Na3Ca2PaS6 (space group C2/c, No. 15), Pa–S antisite pair, charge: 0 / ML-r2SCAN+rVV10 / energy required to interchange two atoms on nearby lattice sites: 8.06 eV
Mo2SiP (space group Imm2), Si and P on each other's sites, charge: 0 / ML-r2SCAN / energy required to interchange two atoms on nearby lattice sites: 0.26 eV
CaBiO3 (space group C2/m, No. 12), Bi–Ca antisite pair, charge: 0 / ML-r2SCAN+U / energy required to interchange two atoms on nearby lattice sites: 0.39 eV
Cs2KTa(O2)4 (space group I-42m, No. 121), Cs–K antisite pair, charge: 0 / ML-r2SCAN / energy required to interchange two atoms on nearby lattice sites: 0.28 eV
LiBeVO4 (space group I-4, No. 82), V–Li antisite pair, charge: 0 / ML-r2SCAN+U / energy required to interchange two atoms on nearby lattice sites: 4.13 eV
VWMo6 (space group P4/mmm, No. 123), V–W antisite pair, charge: 0 / ML-r2SCAN / energy required to interchange two atoms on nearby lattice sites: -0.17 eV
Y4SiGa3 (space group I4/mmm, No. 139), Si–Y antisite pair, charge: 0 / ML-r2SCAN / energy required to interchange two atoms on nearby lattice sites: 3.78 eV
Ta2Ni9Ge (space group P4/mmm), Ta and Ge on each other's sites, charge: 0 / ML-r2SCAN / energy required to interchange two atoms on nearby lattice sites: -0.01 eV
LuZn11Al (space group C2/m, No. 12), Al–Zn antisite pair, charge: 0 / ML-r2SCAN / energy required to interchange two atoms on nearby lattice sites: -0.08 eV
ScZn2Al (space group Amm2, No. 38), Zn–Sc antisite pair, charge: 0 / ML-r2SCAN / energy required to interchange two atoms on nearby lattice sites: 1.58 eV
BaPd2S2 (space group I4/mmm, No. 139), S–Pd antisite pair, charge: 0 / ML-r2SCAN / energy required to interchange two atoms on nearby lattice sites: 2.59 eV
SrYFe8Au4 (space group P4_2/mnm, No. 136), Fe–Au antisite pair, charge: 0 / ML-r2SCAN / energy required to interchange two atoms on nearby lattice sites: 0.38 eV